Machine-learning estimates, not calculations

formula  theory  remark  result
P63/mcm Zr5Si3(0001) on P-3m1 SrMg2Sb2(0001)  ML-predicted r2SCAN+rVV10  this method failed a lab check: work of separation  separation work 2.39 J/m²
Cmc21 Si2N2O(010) on P42/mnm FeF2(001)  ML-predicted r2SCAN+rVV10  -  separation work 2.4 J/m²
I-42d CaGeN2(001) with a Pnma Ru4Si3(001) overlayer  ML-predicted r2SCAN+rVV10  this method failed a lab check: work of separation  separation work 2.58 J/m²
P6_3/mmc Os(0001) with a P6_3/mcm Y5Ge3(0001) overlayer  ML-predicted r2SCAN+rVV10  -  separation work 3.32 J/m²
Ti(0001) bonded to MoN(0001)  ML-predicted r2SCAN+rVV10  this method has passed no lab check, and failed one on pairs that react  ideal work of separation (W_sep) 5.88 J/m²
P2_1/m NbSe3(001) with a C2/m Nb2Se(001) overlayer  ML-predicted r2SCAN+rVV10  -  separation work 0.75 J/m²
Cmc2_1 Si2N2O(110) with a P6_3mc AlN(11-20) overlayer  ML-predicted r2SCAN+rVV10  -  separation work 3.61 J/m²
Pnma Ni2Si(001) with an Im-3m Na(111) overlayer  ML-predicted r2SCAN+rVV10  -  separation work 1.73 J/m²
I4/mmm Sr2TiO4(001) with a Fm-3m Yb(110) overlayer  ML-predicted r2SCAN+rVV10  this method failed a lab check: work of separation  separation work 0.94 J/m²
F-43m ZrCoBi(100) with a R-3m CuCrO2(1-102) overlayer  ML-predicted r2SCAN+rVV10  -  separation work 1.63 J/m²
Pm-3m CoAl(110) with a Cmcm ZrSi2(010) overlayer  ML-predicted r2SCAN+rVV10  -  separation work 3.94 J/m²
P6_3mc CdSe(0001)A with a Pnma GeS(100) overlayer  ML-predicted r2SCAN+rVV10  -  separation work 0.32 J/m²
P-6m2 NbN(10-10) on Pm-3n Nb3Sn(100)  ML-predicted r2SCAN+rVV10  -  separation work 2.81 J/m²
F-43m CdS(110) with a Cmcm YSi(010) overlayer  ML-predicted r2SCAN+rVV10  this method failed a lab check: work of separation  separation work 1.42 J/m²
I-43m Li3NbO4(100) with an I4/mmm K2UO4(001) overlayer  ML-predicted r2SCAN+rVV10  -  separation work 0.56 J/m²
P63/mmc V2AlC(0001) on P63/mmc Li3As(0001)  ML-predicted r2SCAN+rVV10  this method failed a lab check: work of separation  separation work 1.76 J/m²
Pnma YCuS2(100) with a C2/m TiO(20-1) overlayer  ML-predicted r2SCAN+rVV10  this method failed a lab check: work of separation  separation work 1.09 J/m²
P63/mmc Mg(0001) on Fm-3m K2Te(111)  ML-predicted r2SCAN+rVV10  this method failed a lab check: work of separation  separation work 0.23 J/m²
F-43m ScNiBi(110) on I4/mmm KAgO(101)  ML-predicted r2SCAN+rVV10  -  separation work 0.7 J/m²
I4_1/amd Mo2N(001) with a Pnma SrRuO3(010) overlayer  ML-predicted r2SCAN+rVV10  -  separation work 3.22 J/m²
Zn(0001) bonded to IrSi(011)  ML-predicted r2SCAN+rVV10  this method has passed no lab check, and failed one on pairs that react  ideal work of separation (W_sep) 1.99 J/m²
Pm-3n Nb3Sn(110) with a P6_3/mmc Co(10-10) overlayer  ML-predicted r2SCAN+rVV10  -  separation work 4.21 J/m²
Fm-3m Al(100) with a R-3m Sb(0001) overlayer  ML-predicted r2SCAN+rVV10  -  separation work 0.71 J/m²
I4/mcm Ta2B(211) with an I4/mcm Ta2Ni(110) overlayer  ML-predicted r2SCAN+rVV10  -  separation work 5.4 J/m²
R-3m MgCN2(01-12) with a P-3m1 PtTe2(0001) overlayer  ML-predicted r2SCAN+rVV10  this method failed a lab check: work of separation  separation work 0.29 J/m²
Pm-3m SrZrO3(110) with a P2_1/c SrBiO3(010) overlayer  ML-predicted r2SCAN+rVV10  -  separation work 2.5 J/m²
Fm-3m SrO(100) with a Cmcm Sr3Sn2O7(100) overlayer  ML-predicted r2SCAN+rVV10  -  separation work 0.63 J/m²
Fm-3m Ni(111) on I4/mmm Ba2ZnN2(001)  ML-predicted r2SCAN+rVV10  this method failed a lab check: work of separation  separation work 1.07 J/m²
Pm-3m Pd3Sn(100) on Fm-3m LiI(100)  ML-predicted r2SCAN+rVV10  this method failed a lab check: work of separation  separation work 1.04 J/m²
In(101) bonded to CaMoO4(112)  ML-predicted r2SCAN+rVV10  this method failed a lab check: a work of adhesion's change between two substrates  ideal work of separation (W_sep) 0.42 J/m²
Pm-3m LaPb3(110) on Pm-3m CoAl(110)  ML-predicted r2SCAN+rVV10  -  separation work 2.02 J/m²
Fm-3m Al(100) with an I4/mmm MoSi2(101) overlayer  ML-predicted r2SCAN+rVV10  -  separation work 2.52 J/m²